Estimated by a model fitted to DFT

Q: What does estimated r2SCAN give for Ge diffusing interstitially in SnO2 (tin dioxide) in P4_2/mnm, No. 136 (rutile, +4 charge state)?
A: The migration barrier is 0.45 eV.

Q: What does surrogate r2SCAN give for Ru migration by the interstitial mechanism in BN in P63/mmc (hexagonal, charge 0)?
A: The migration barrier is 0.41 eV.